Properties predicted by machine learning for possibly hypothetical materials (not calculations):

The (001) surface of Nb5Ge4 (Pnma) was studied in ML-DFT (PBEsol), where its workfunction equals 4.3 eV. BaMnWO6 (P312) was studied in ML-r2SCAN+U+rVV10 (remark: without LO-TO splitting), where its highest Γ-point phonon frequency equals 784 cm^-1. Within ML-r2SCAN+rVV10, the GaPO4 (01−12)–Rh (001) interface (remark: this method failed a lab check) is found to have an interfacial cleavage energy of 1.2 J m-2. ZnO/Mg0.3125Cd0.125Zn0.5625O on Cd0.25Zn0.75O(0001) was studied in ML-HSE06 with spin–orbit coupling (remark: this method failed a lab check), where its VBO (ZnO − Mg0.3125Cd0.125Zn0.5625O) equals 0.2 eV. Within ML-r2SCAN meta-GGA, NaGaSiO4 (I422) is found to have an average electron effective mass of 0.5 m0. Within ML-r2SCAN+rVV10, Bi(0001) on MgAl2O4(001) (spinel structure) (remark: this method failed a lab check) is found to have an interfacial cleavage energy of 0.3 J m-2. a largely disordered Al3Ru gate electrode on amorphous ZrO2, interfacial oxygen 4.5 nm⁻² was studied in ML-r2SCAN meta-GGA (remark: a learned potential made the glass; this method failed a lab check), where its Φm,eff equals 3.6 eV. Within ML-PBEsol with spin–orbit coupling, W2Ca (#227) is found to have a bulk resistivity at room temperature of 36 μΩ cm. monoclinic TiS3 (001) covered by cubic AgBr (111) was studied in ML-r2SCAN+rVV10 (remark: this method failed a lab check), where its work of separation (WoS) equals 0.4 J m-2. Within ML-r2SCAN meta-GGA, CuP10H26C14S2O10 (P-1) is found to have a hole effective mass of 13 m0. Fe3AlGe (R-3m) was studied in ML-r2SCAN meta-GGA, where its average linear thermal expansivity at T = 300 K equals 12 ppm/K. P vacancy (V_P) diffusion in RhP2 (#191) (path: the easiest) was studied in ML-r2SCAN on a learned potential's paths, where its migration barrier Em equals 1.1 eV. InYSeS (#187) was studied in ML-HSE06 hybrid DFT, where its ε_inf equals 7.8. Within ML-r2SCAN+rVV10, the NbB (010)–Au (001) interface (remark: this method failed a lab check) is found to have an interfacial cleavage energy of 3.7 J m-2. NiAs2O6 (#14) was studied in ML-r2SCAN, with HSE06's ε∞, where its static dielectric constant κ equals 9. Within an ML model of the study of adsorption in HSE06+D4 (starting from r2SCAN's structures), Pt2BaP2 (114) (#139) is found to have an adsorption energy ΔE_N calculated with HSE06+D4 of -0.1 eV.